NbO13VW3Zn2 (P-1, triclinic) | ML-r²SCANh (remark: without LO-TO splitting) | maximum zone-center phonon frequency (no LO-TO splitting) 858 cm^-1
Ge8RhY4 (Pmm2, orthorhombic) | ML-r²SCAN | plasma energy ħω_p 3.92 eV